Sr2NiNbO6 [I4/m] by ML-r²SCAN+U => free-carrier plasma frequency 1.84 eV